Machine-learning estimates, not calculations

Task: estimate the ML-predicted r2SCAN+rVV10 result for Ru2B3(10-12) on an AgBr(100) substrate (remark: this method failed a lab check: work of separation).
Answer: interfacial work of separation 1.49 J m-2

Q: What does ML-predicted r2SCAN+rVV10 give for β-W(111) on a Mo3Ga(111) substrate?
A: The interfacial work of separation is 6.7 J m-2.

Q: What does ML-predicted r2SCAN+rVV10 give for FeAs2(010) on a hexagonal GaN(11-20) substrate?
A: The interfacial work of separation is 1.28 J m-2.

Q: What does ML-predicted r2SCAN+rVV10 give for Pm-3m ZrRh3(111) on P6/mmm SrPd5(0001)?
A: The interfacial work of separation is 4.11 J m-2.

Task: estimate the ML-predicted r2SCAN+rVV10 result for Mo2N(001) on a Nb4N5(100) substrate.
Answer: interfacial work of separation 2.42 J m-2

Q: What does ML-predicted r2SCAN+rVV10 give for Nb2Se(100) on a Ca(110) substrate?
A: The interfacial work of separation is 1.36 J m-2.

Q: What does ML-predicted r2SCAN+rVV10 give for Tl(0001) on a HoRh(111) substrate?
A: The interfacial work of separation is 2.09 J m-2.

Q: What does ML-predicted r2SCAN+rVV10 give for Zr5Si3(0001) on a hexagonal La(0001) substrate?
A: The interfacial work of separation is 2.52 J m-2.

Task: estimate the ML-predicted r2SCAN+rVV10 result for Hf(10-10) on a Ti2C(111) substrate.
Answer: interfacial work of separation 4.41 J m-2

Q: What does ML-predicted r2SCAN+rVV10 give for TmMg(100) on a BeAl2O4(100) substrate (remark: this method failed a lab check: work of separation)?
A: The interfacial work of separation is 2.26 J m-2.

Q: What does ML-predicted r2SCAN+rVV10 give for NbAs(001) on a Hf3AlN(021) substrate?
A: The interfacial work of separation is 4.35 J m-2.

Q: What does ML-predicted r2SCAN+rVV10 give for CuAlTe2(110) on a TiCoSb(110) substrate?
A: The interfacial work of separation is 2.03 J m-2.

Q: What does ML-predicted r2SCAN+rVV10 give for AuSn(0001) on a Cu3Sn(021) substrate?
A: The interfacial work of separation is 2.03 J m-2.

Task: estimate the ML-predicted r2SCAN+rVV10 result for P21/c MoO2(10-1) on P63/mmc MoS2(0001) (remark: this method failed a lab check: work of separation).
Answer: interfacial work of separation 0.27 J m-2

Task: estimate the ML-predicted r2SCAN+rVV10 result for Ir(100) on a PtSb(10-11) substrate.
Answer: interfacial work of separation 3.26 J m-2

Q: What does ML-predicted r2SCAN+rVV10 give for I4mm BaSrTi2O6(100) [perovskite (110)] on Fm-3m CdF2(110)?
A: The interfacial work of separation is 1.47 J m-2.